Surrogate-model predictions

[ML-estimated r2SCAN+rVV10] cubic FeRh(110)/orthorhombic AgCuS(110) stack (remark: this method failed a lab check: work of separation): work of separation per unit area = 2.21 J/m²
[ML-estimated r2SCAN+rVV10] P-3c1 Mg4Ta2O9(0001) on P-3m1 CaCd2As2(0001): work of separation per unit area = 0.79 J/m²
[ML-estimated r2SCAN+rVV10] C2/m TaAs2(10-1) on P63/mmc Zr2InN(0001): work of separation per unit area = 3.24 J/m²
[ML-estimated r2SCAN+rVV10] hexagonal MoTe2(0001)/InSe(0001) (P63/mmc) stack: work of separation per unit area = 0.26 J/m²
[ML-estimated r2SCAN+rVV10] cubic BaMoO3(110)/cubic LaPt2(110) stack: work of separation per unit area = 1.88 J/m²
[ML-estimated r2SCAN+rVV10] hexagonal C(0001)/rhombohedral RbSmO2(10-14) stack (remark: this method failed a lab check: work of separation): work of separation per unit area = 0.31 J/m²
[ML-estimated r2SCAN+rVV10] L21 Co2FeAl(111)/rhombohedral InSe(0001) stack (remark: this method failed a lab check: work of separation): work of separation per unit area = 1.53 J/m²
[ML-estimated r2SCAN+rVV10] I4/mmm TiH2(112) on Pm-3m KMgF3(100) (remark: this method failed a lab check: work of separation): work of separation per unit area = 0.72 J/m²
[ML-estimated r2SCAN+rVV10] Fd-3m Ge(110) on P63/mmc SrAgP(10-10): work of separation per unit area = 1.19 J/m²
[ML-estimated r2SCAN+rVV10] trigonal Hf2N2S(01-11)/monoclinic SrGa4O7(100) stack: work of separation per unit area = 1.56 J/m²
[ML-estimated r2SCAN+rVV10] orthorhombic SrSn(111)/hexagonal Hf5Ge3(10-10) stack: work of separation per unit area = 2.07 J/m²
[ML-estimated r2SCAN+rVV10] rhombohedral Ni3Se2(10-11)/tetragonal CdGeAs2(100) stack (remark: this method failed a lab check: work of separation): work of separation per unit area = 1.08 J/m²